Output of a DFT surrogate for possibly hypothetical materials:

Ca2YCu [P4mm, tetragonal]; ML-DFT-r2SCAN; lowest plasmon frequency 10.5 eV
La2Yb2Te5 [Cmcm, orthorhombic]; ML-DFT-r2SCAN; ε2 at 633 nm 2.7
Rb2AgAu2(001) surface [Immm, orthorhombic]; ML-DFT-r2SCAN; direction-averaged surface stress (tensile positive) 0.65 N/m
C6H16N2O6V2Pb [C2/c, monoclinic]; ML-r2SCAN+rVV10; effective hole mass along the crystallographic c axis 2.77 mₑ
Nd3Sc6Mn6Bi2Pt [P-3m1, trigonal]; ML-DFT-r2SCAN; 12 component of the elastic stiffness tensor in Voigt notation 37 GPa
Y5Si3 [I4/mcm, tetragonal], point defect V_Y^{0}, Y-rich chemical potentials; ML-DFT-r2SCAN; unrelaxed defect formation energy 2.21 eV
CuP3 [P-1, triclinic]; ML-DFT-HSE06; estimated band gap in the presence of spin-orbit coupling 1.16 eV
Pb(111) on Ta-ended TaN(10−12) (tungsten carbide structure); ML-r2SCAN+rVV10 (remark: this method failed a lab check); adhesion work (no more than twice the surface energy of the metal) 0.92 J m⁻²